Machine-learning estimates, not calculations

1. CoGa(111) [Pm-3m] deposited on Cr(110) [Im-3m]: ML-predicted r²SCAN+rVV10 work of interfacial separation 4.51 J/m^2
2. Co(100) [Fm-3m] deposited on TiRu(110) [Pm-3m]: ML-predicted r²SCAN+rVV10 work of interfacial separation 5.07 J/m^2